Estimates from a network trained on simulations for known or invented materials (not simulated directly):

Formula & Symmetry & Case & Method & Remark & Result \\
\hline
Ga$_{0.875}$Al$_{0.125}$Sb–Ga$_{0.1875}$Al$_{0.8125}$Sb heterointerface, pseudomorphic on InAs(110) & - & - & ML-HSE06 + SOC & this method failed a lab check & band offset VBM(Al$_{0.125}$Ga$_{0.875}$Sb) − VBM(Al$_{0.8125}$Ga$_{0.1875}$Sb) 0.29 eV \\
titanium nitride (001) on zinc tungstate (010) (wolframite structure) & - & - & ML-r²SCAN+rVV10 with HSE06 band edges & - & electron barrier height 0.16 eV \\
Ba$_{12}$BiO$_{32}$V$_{7}$ & #8 & Bi_Ba + Ba_Bi antisite pair, charge: 0 & ML-r²SCAN & - & total energy change on exchanging the positions of two nearby atoms 0.92 eV \\
non-crystalline SiO$_{2}$–Al$_{2}$O$_{3}$–La$_{2}$O$_{3}$ (64.9 mol% SiO$_{2}$, 31.1 mol% Al$_{2}$O$_{3}$, 4.1 mol% La$_{2}$O$_{3}$) & - & - & ML-r²SCAN & a learned potential made the glass & static dielectric constant ε$_{0}$ 6.71 \\
GaPr$_{3}$Sm$_{2}$ (0001) & #194 & - & ML-BEEF-vdW, on RPBE's structures & - & CO adsorption energy (BEEF-vdW) -2.17 eV \\
yttrium carbonate & #199 & Co atom occupying an Y lattice site & ML-HSE06 & further charges may be stable & (+/0) CTL above the VBM 1.34 eV \\
non-crystalline Ta$_{2}$O$_{5}$-Sc$_{2}$O$_{3}$ (molar ratio 94:6) & - & - & ML-r²SCAN+rVV10 & a learned potential made the glass & energy of formation ΔE$_{f}$ -3.07 eV/atom \\
non-crystalline B$_{74}$W$_{23}$H$_{3}$ (density 2.788 g/cm³) & - & - & ML-r²SCAN & a learned potential made the glass & static dielectric constant ε$_{0}$ 17.8 \\
cubic iridium(111)/orthorhombic dicalcium germanide (001) junction & - & - & ML-r²SCAN+rVV10 & this method failed a lab check & ideal work of separation 2.78 J/m^2 \\
FePdPt$_{2}$ & #63 & - & ML-r²SCAN & - & plasma frequency ω$_{p}$ 5.26 eV \\
SnOS & P213 & (110) surface, from the bulk band edges & ML-HSE06 & - & VBM depth below vacuum 7.33 eV \\
NaO$_{8}$Ru$_{3}$ (10$\bar{1}$3) & #164 & - & ML-r²SCAN & - & surface energy γ 0.67 J/m^2 \\
Fe$_{4}$O$_{9}$Sb$_{2}$ (111) & #55 & from the bulk band edges & ML-HSE06 & - & VBM depth below vacuum 6.49 eV \\
strontium selenate & #141 & - & ML-HSEsol & - & high-frequency dielectric constant 2.61 \\
orthorhombic perovskite barium titanate (100) on a cubic cobalt aluminate (100) substrate & - & - & ML-r²SCAN+rVV10 with HSE06 band edges & - & band offset VBM(BaTiO$_{3}$) − VBM(CoAl$_{2}$O$_{4}$) 0.23 eV \\
amorphous In60H15N25 at 2.342 g/cm³ & - & - & ML-r²SCAN+rVV10 & a learned potential made the glass & modulus of elasticity in tension 79 GPa \\
AuSr/a-SiO$_{2}$ interface & - & - & ML-r²SCAN & a learned potential made the glass & work of separation W$_{sep}$ without relaxation 1.84 J/m^2 \\
Cs$_{3}$H$_{5}$Sr (110) & #71 & - & ML-r²SCAN+rVV10 & - & VBM depth below vacuum 3.48 eV \\
Al$_{3}$Ca$_{2}$Ga (0001) & #166 & - & ML-r²SCAN & - & energy of oxygen adsorption with the regularized-restored SCAN (r²SCAN) functional -1.97 eV \\
Ga$_{0.0625}$In$_{0.9375}$As–indium phosphide heterointerface, pseudomorphic on InAs(001) & - & - & ML-HSE06 + SOC & this method failed a lab check & band offset CBM(InP) − CBM(In$_{0.9375}$Ga$_{0.0625}$As) 0.47 eV \\
amorphous Te18Ge29Si16Se37 & - & - & ML-r²SCAN+rVV10 & a learned potential made the glass & modulus of elasticity in tension 23.8 GPa \\
Tc$_{3}$Mn/a-ZrO$_{2}$ interface & - & - & ML-r²SCAN & a learned potential made the glass; this method failed a lab check & effective work function (EWF) 4.19 eV \\
GaP$_{0.75}$As$_{0.25}$–Ga$_{0.625}$Al$_{0.375}$As heterointerface, pseudomorphic on In$_{0.6875}$Ga$_{0.3125}$P(001) & - & - & ML-HSE06 + SOC & this method failed a lab check & band offset VBM(GaAs$_{0.25}$P$_{0.75}$) − VBM(Al$_{0.375}$Ga$_{0.625}$As) 0.05 eV \\
cubic lanthanum monosulfide (100)/rhombohedral copper indium oxide (01$\bar{1}$2) junction & - & - & ML-r²SCAN+rVV10 & this method failed a lab check & ideal work of separation 1.43 J/m^2 \\
AgHf$_{3}$Ni$_{2}$ (0001) & #164 & - & ML-r²SCAN & - & surface energy γ 1.58 J/m^2 \\
β-In$_{0.5}$Al$_{0.5}$GaO$_{3}$–β-Al$_{0.25}$In$_{0.5}$Ga$_{1.25}$O$_{3}$ heterointerface, pseudomorphic on β-Al$_{0.25}$In$_{0.25}$Ga$_{1.5}$O$_{3}$(010) & - & - & an ML model of a dielectric-dependent hybrid + SOC & this method failed a lab check & band offset VBM(β-Al$_{0.5}$In$_{0.5}$GaO$_{3}$) − VBM(β-Al$_{0.25}$In$_{0.5}$Ga$_{1.25}$O$_{3}$) 0.06 eV \\
Rb3ZnH5 & P4/mbm & - & ML-HSE06 & - & high-frequency dielectric constant 2.80 \\
Ca2Zn6CdTe9 & Cc & at 300 K & ML-r²SCAN+rVV10 & - & lattice thermal conductivity κ$_{l}$ in the absence of isotopic disorder 1.14 W/(m·K) \\
GaSiSrZn$_{2}$ & #107 & - & ML-r²SCAN & - & estimated energy band gap 0.00 eV \\
a-Ta$_{84}$Ge$_{16}$ & - & - & ML-r²SCAN+rVV10 & a learned potential made the glass & energy of formation ΔE$_{f}$ 0.02 eV/atom \\
AuPTi & #11 & - & ML-r²SCAN & - & electrical resistivity at 300 K 41.8 micro-ohm cm \\
BrMo$_{3}$S$_{3}$ & #148 & - & ML-r²SCAN+rVV10, from the Fermi surface & - & ⟨ħω_p⟩ 1.48 eV \\